ML-r²SCAN on a learned potential's paths predicts that Pbᵢ migration in CaPbO₂ (Cmcm) (ion charge: 2, path: the easiest) has a migration barrier of 0.24 eV.
ML-r²SCAN on a learned potential's paths gives Pᵢ migration in Al₃Ga₂P₅O₂₀ (P2₁/c) (ion charge: 2, path: the easiest) a migration barrier of 1.35 eV.
ML-HSE06 on a learned potential's paths predicts that Y vacancy (Va_{Y}) diffusion in yttrium niobate (YNbO₄) (P2/c) (ion charge: 3, path: the easiest) has a migration barrier of 2.53 eV.
ML-r²SCAN+rVV10 on a learned potential's paths gives Te vacancy (Va_{Te}) diffusion in germanium ditelluride (GeTe₂) (R-3) (ion charge: -2, path: the easiest) a migration barrier of 0.55 eV.
ML-HSE06 on a learned potential's paths gives Mgᵢ migration in MgCoIn₂ (P2₁/c) (path: the easiest) a migration barrier of 0.41 eV.
ML-HSE06 on a learned potential's paths gives Pr migration by the vacancy mechanism in Pr12ScGa3O24 (P-1) (charge: 3, path: the easiest) a migration barrier of 2.32 eV.
ML-r²SCAN on a learned potential's paths gives Si migration by the interstitial mechanism in WSiO5 (C2/c) (charge: 1, path: the easiest) a migration barrier of 1.41 eV.
ML-HSE06 on a learned potential's paths gives Lu migration by the vacancy mechanism in Lu6IrO12 (R-3) (charge: 3, path: the easiest) a migration barrier of 2.36 eV.
ML-r²SCAN+U on a learned potential's paths gives O vacancy (Va_{O}) diffusion in CeGeOSe₂ (P2₁/m) (path: the easiest) a migration barrier of 0.84 eV.
ML-r²SCAN on a learned potential's paths gives Ga migration by the vacancy mechanism in Ga5Ge3 (P63/mcm) (path: the easiest) a migration barrier of 0.39 eV.
ML-r²SCAN+rVV10 on a learned potential's paths predicts that S vacancy (Va_{S}) diffusion in Zr₂NbS₆ (C2/m) (path: the easiest) has a migration barrier of 1.07 eV.
ML-HSE06 on a learned potential's paths gives Alᵢ migration in ordered AlSb₀.₅P₀.₅ (P-4m2) (ion charge: 3, path: the easiest) a migration barrier of 0.71 eV.
ML-HSE06 on a learned potential's paths predicts that Fe migration by the vacancy mechanism in Fe2O3 (P-421c) (charge: 3, path: the easiest) has a migration barrier of 1.09 eV.
ML-r²SCAN on a learned potential's paths gives Cr migration by the vacancy mechanism in Cr5Ge3 (P63/m) (path: the easiest) a migration barrier of 1.22 eV.
ML-HSE06 on a learned potential's paths gives Ba migration by the vacancy mechanism in Ba3(AsO4)2 (R-3m) (charge: 3, path: the easiest) a migration barrier of 1.37 eV.
ML-r²SCAN+U on a learned potential's paths gives Ta migration by the interstitial mechanism in FeTiTaO6 (C2/m) (charge: 3, path: the easiest) a migration barrier of 2.07 eV.
ML-r²SCAN on a learned potential's paths gives Cᵢ migration in Ti₂Ta₂C₃ (C2/m) (path: the easiest) a migration barrier of 2.46 eV.
ML-r²SCAN on a learned potential's paths predicts that Wᵢ migration in Sr₂W₃Si (Fmmm) (path: the easiest) has a migration barrier of 0.90 eV.
ML-r²SCAN on a learned potential's paths predicts that Laᵢ migration in LaGa₃O₃ (P2₁/m) (ion charge: 1, path: the easiest) has a migration barrier of 1.86 eV.
ML-r²SCAN on a learned potential's paths predicts that Yᵢ migration in Y₂Zn₂O₅ (Pca2₁) (ion charge: 2, path: the easiest) has a migration barrier of 1.57 eV.
ML-r²SCAN on a learned potential's paths predicts that Sr vacancy (Va_{Sr}) diffusion in Sr₃LaGaO₆ (R-3c) (ion charge: 2, path: the easiest) has a migration barrier of 1.55 eV.
ML-r²SCAN on a learned potential's paths predicts that I vacancy (Va_{I}) diffusion in I₃Ge (Pm-3m) (path: the easiest) has a migration barrier of 0.37 eV.
ML-HSE06 on a learned potential's paths gives Sr vacancy (Va_{Sr}) diffusion in Sr₅Ta₄O₁₅ (P-3m1) (ion charge: 2, path: the easiest) a migration barrier of 0.70 eV.
ML-HSE06 on a learned potential's paths gives Sr migration by the vacancy mechanism in Sr4PtO6 (P2/m) (charge: 2, path: the easiest) a migration barrier of 1.14 eV.
ML-r²SCAN+rVV10 on a learned potential's paths predicts that Sᵢ migration in Ag₆B₈S₁₅ (P-3m1) (path: the easiest) has a migration barrier of 0.67 eV.
ML-HSE06 on a learned potential's paths gives Sr migration by the vacancy mechanism in Sr3SiSe5 (I4/mcm) (charge: 2, path: the easiest) a migration barrier of 0.83 eV.
ML-r²SCAN on a learned potential's paths predicts that Mg vacancy (Va_{Mg}) diffusion in MgNb₂O₄ (Pbcm) (ion charge: 2, path: the easiest) has a migration barrier of 0.76 eV.
ML-r²SCAN+rVV10 on a learned potential's paths predicts that Teᵢ migration in CsSmHgTe₃ (Cmcm) (path: the easiest) has a migration barrier of 0.38 eV.
ML-r²SCAN on a learned potential's paths predicts that Ag migration by the vacancy mechanism in Ag8TeW2Se13 (R3m) (charge: 2, path: the easiest) has a migration barrier of 0.54 eV.
ML-r²SCAN on a learned potential's paths predicts that K migration by the vacancy mechanism in K2O (Fm-3m) (charge: 1, path: the easiest) has a migration barrier of 0.22 eV.
ML-r²SCAN+U on a learned potential's paths predicts that Pb vacancy (Va_{Pb}) diffusion in Pb₄Mn₃O₁₀ (Cmce) (ion charge: 2, path: the easiest) has a migration barrier of 1.76 eV.
ML-HSE06 on a learned potential's paths gives F migration by the vacancy mechanism in CaBiF6 (R-3) (charge: -1, path: the easiest) a migration barrier of 0.39 eV.